A fitted model's guesses for real and hypothetical materials (not calculations)

Q: What does ML-r²SCAN with HSE06's shift give for amorphous Si0.54Zr0.26Al0.15Ti0.05O1.925 (remark: a learned potential made the glass; this method failed a lab check)?
A: The estimated E_Tauc is 5.05 eV.